Machine-learning estimates, not calculations

Calculations on diffusion of interstitial antimony in rhombohedral lanthanum aluminate (net charge +5) with estimated DFT (r2SCAN) yield a migration barrier of 3.08 eV. Calculations on diffusion of interstitial platinum in rock-salt magnesium oxide (doubly positive) with estimated hybrid DFT (HSE06) yield a migration barrier of 1.31 eV. With surrogate DFT (r2SCAN), we obtain for diffusion of interstitial copper in 3C-silicon carbide (doubly positive) a migration barrier of 1.95 eV. Calculations on diffusion of interstitial platinum in zircon-type ZrSiO4 (net charge +4) with ML-estimated hybrid DFT (HSE06) yield a migration barrier of 1.73 eV. With estimated hybrid DFT (HSE06), we obtain for diffusion of interstitial bromine in diamond-cubic silicon (singly negative) a migration barrier of 1.13 eV. Calculations on As migration by the interstitial mechanism in CaF2 in Fm-3m (fluorite-type, charge +1) with ML-estimated DFT (r2SCAN) yield a migration barrier of 1.21 eV. Calculations on diffusion of interstitial chromium in tetragonal tin monoxide (singly positive) with ML-estimated DFT (r2SCAN) yield a migration barrier of 0.64 eV. Calculations on oxygen-vacancy-assisted migration of oxygen-site sulfur in garnet YAG (net charge 0) with estimated hybrid DFT (HSE06) yield a migration barrier of 3.68 eV. With estimated DFT (r2SCAN), we obtain for P migration by the interstitial mechanism in BeO in P63mc (wurtzite, charge +1) a migration barrier of 1.61 eV. With surrogate hybrid DFT (HSE06), we obtain for Sc migration by the interstitial mechanism in GaN in P63mc (wurtzite, charge +3) a migration barrier of 1.71 eV. Calculations on Cl migration by the vacancy mechanism in CoSi2 in Fm-3m (fluorite-type, on Co's site, paired with a vacancy of Co) with ML-estimated DFT (r2SCAN) yield a migration barrier of 2.92 eV. With surrogate hybrid DFT (HSE06), we obtain for I migration by the vacancy mechanism in HfO2 in P21/c (monoclinic, on O's site, paired with a vacancy of O, charge +1) a migration barrier of 3.3 eV.